A fitted model's guesses (not calculations)

## Tl₂AcAsO₆ (P2₁/c)
ML-r2SCAN+U and HSE06 results
total intensity of the IR-active modes: 8077 km/mol